Surrogate-model predictions

surrogate HSE06 run on HfO2 [Pca21], interstitial Be next to interstitial Li finished: pair binding energy for Beᵢ (q = 0) + Liᵢ (q = +1) → (Beᵢ–Liᵢ) (q = +1) (> 0 is attractive) = 0.25 eV
ML-estimated HSE06 run on 4H-silicon carbide, vanadium-on-silicon substitution next to a vanadium-on-silicon substitution finished: pair binding energy for vanadium_Si (q = +1) + vanadium_Si (q = +1) → (vanadium_Si–vanadium_Si) (q = +2) (> 0 is attractive) = -0.3 eV
ML-HSE06 run on HfZrO4 [Pc], Zn on Zr's site next to interstitial Cu, an ordered alloy finished: pair binding energy for Zn_Zr (q = -2) + Cuᵢ (q = -1) → (Zn_Zr–Cuᵢ) (q = -3) (> 0 is attractive) = 0.49 eV
estimated HSE06 run on diamond cubic silicon [Fd3̄m], beryllium in an interstitial position next to a substitutional zinc atom finished: pair binding energy for neutral pair from neutral constituents (> 0 is attractive) = 2.4 eV
ML-estimated HSE06 run on C (carbon) [Fd3̄m], nitrogen in an interstitial position next to a substitutional beryllium atom finished: pair binding energy for Be_C (q = -1) + Nᵢ (q = +1) → (Be_C–Nᵢ) (q = 0) (> 0 is attractive) = 4.56 eV
surrogate HSE06 run on quartz-type germania, zirconium-on-germanium substitution next to a tellurium-on-oxygen substitution finished: pair binding energy for Te_O (q = +2) + Zr_Ge (q = 0) → (Te_O–Zr_Ge) (q = +2) (> 0 is attractive) = 1.07 eV
ML-predicted HSE06 run on bixbyite indium(III) oxide, fluorine in an interstitial position next to an iron-on-indium substitution finished: pair binding energy for Fe_In (q = 0) + Fᵢ (q = -1) → (Fe_In–Fᵢ) (q = -1) (> 0 is attractive) = 0.02 eV
ML-predicted HSE06 run on alpha-quartz silicon dioxide, sodium-on-silicon substitution next to a fluorine-on-oxygen substitution finished: pair binding energy for F_O (q = +1) + Na_Si (q = -2) → (F_O–Na_Si) (q = -1) (> 0 is attractive) = 4.42 eV
estimated HSE06 run on zinc-blende SiGe, carbon in an interstitial position next to a tantalum-on-silicon substitution, ordered alloy phase finished: pair binding energy for n-type limit, EF = Ec (> 0 is attractive) = 1.26 eV
ML-predicted HSE06 run on wurtzite AlN [P63mc], Ta on Al's site next to Zn on Al's site finished: pair binding energy for neutral pair from neutral constituents (> 0 is attractive) = 4.17 eV
ML-HSE06 run on alpha-aluminum oxide [R3̄c], nickel in an interstitial position next to a silicon-on-aluminum substitution finished: pair binding energy for Si_Al (q = +1) + Niᵢ (q = +3) → (Si_Al–Niᵢ) (q = +4) (> 0 is attractive) = -1.3 eV
surrogate HSE06 run on rutile SnO2 [P42/mnm], C on Sn's site next to a vacancy of O finished: pair binding energy for neutral pair from neutral constituents (> 0 is attractive) = 1.18 eV
ML-HSE06 run on ceria (cerium dioxide), lithium-on-cerium substitution next to a copper-on-cerium substitution finished: pair binding energy for Cu_Ce (q = 0) + Li_Ce (q = +1) → (Cu_Ce–Li_Ce) (q = +1) (> 0 is attractive) = 1.23 eV
ML-HSE06 run on wurtzite gallium(III) nitride, molybdenum-on-gallium substitution next to a cadmium-on-gallium substitution finished: pair binding energy for Cd_Ga (q = -1) + Mo_Ga (q = +2) → (Cd_Ga–Mo_Ga) (q = +1) (> 0 is attractive) = 1.07 eV
ML-HSE06 run on β-silicon nitride, carbon-on-silicon substitution next to a carbon-on-nitrogen substitution finished: pair binding energy for C_N (q = 0) + C_Si (q = 0) → (C_N–C_Si) (q = 0) (> 0 is attractive) = 1.45 eV
ML-predicted HSE06 run on BN (boron nitride) [F4̄3m], lithium in an interstitial position next to a carbon-on-nitrogen substitution finished: pair binding energy for C_N (q = 0) + Liᵢ (q = +1) → (C_N–Liᵢ) (q = +1) (> 0 is attractive) = 0.5 eV